These calculated values have been blurred a little, so none is exact

Within approximate HSE06, B at the Si position next to Zr at the Si position in α-quartz silica (P3₂21, trigonal) is found to have a binding energy (positive if they attract) (B_Si(-1) + Zr_Si(0) → B_Si–Zr_Si(-1)) of -0.01 eV.
N at the O position next to Sc at the Hf position in m-hafnium oxide was studied in approximate HSE06, where its binding energy (positive if they attract) (N_O(-1) + Sc_Hf(-1) → N_O–Sc_Hf(-2)) equals -0.65 eV.
Within approximate HSE06, Al at the Zn position next to Li at the Zn position in ZnO (zinc oxide) (remark: Li_Zn probably holds its hole too weakly here) is found to have a binding energy (positive if they attract) (Al_Zn(+1) + Li_Zn(-1) → Al_Zn–Li_Zn(0)) of 0.74 eV.
Ca at the Ga position next to Zn at the Ga position in β-gallium oxide was studied in approximate HSE06, where its binding energy (positive if they attract) (between neutral defects) equals 0.27 eV.
Si at the Al position next to an Al monovacancy in α-alumina was studied in approximate HSE06 (remark: Si_Al–v_Al can rearrange into a lower defect; v_Al can rearrange into a lower defect), where its binding energy (positive if they attract) (Si_Al(+1) + v_Al(0) → Si_Al–v_Al(+1)) equals 0.34 eV.
Within approximate HSE06, an Al monovacancy next to the H interstitial in rhombohedral lanthanum aluminate is found to have a binding energy (positive if they attract) (Fermi level at mid-gap) of 2.49 eV.
Antisite C on the Si sublattice next to Ti at the Si position in 4H-silicon carbide (P6₃mc, hexagonal) was studied in approximate HSE06, where its binding energy (positive if they attract) (Fermi level at mid-gap) equals -0.09 eV.